Estimated by a model fitted to DFT

According to surrogate HSE06, the Se–P complex (SeAs–PAs) in gallium(III) arsenide has a binding energy (positive if they attract) (P_As(0) + Se_As(+1) → P_As–Se_As(+1)) of -0.01 eV.
At the estimated HSE06 level, the Sn–Ca complex (SnZn–CaZn) in zinc(II) oxide (remark: shallow levels aren't counted) shows a transition level above valence band (+2/+1) of 2.37 eV.
At the ML-predicted HSE06 level, the Ag–Ag complex (AgMo–AgMo) in 2H-molybdenum disulphide (remark: shallow levels aren't counted) shows a transition level above valence band (-2/-3) of 1.32 eV.
At the ML-estimated HSE06 level, the Ga–As complex (GaAl–AsN) in aluminum nitride (remark: shallow levels aren't counted) shows a transition level below conduction band (+1/0) of 4.3 eV.
At the estimated HSE06 level, the Zr–Y complex (ZrTi–YTi) in rutile (titania) (remark: shallow levels aren't counted) shows a transition level above valence band (+1/0) of 0.36 eV.
At the estimated HSE06 level, Na on Al's site next to interstitial O in θ-Al2O3 in C2/m shows a binding energy (positive if they attract) (Fermi level at the conduction band's bottom) of -1.09 eV.
According to surrogate HSE06, the Nb–N complex (NbIn–NO) in IGZO in P2/m (ordered alloy phase) has a binding energy (positive if they attract) (Fermi level at the valence band's top) of -2.08 eV.
According to ML-predicted r2SCAN, diffusion of interstitial Ru in boron nitride in P6_3/mmc (hexagonal, q = +3) has a migration barrier of 0.95 eV.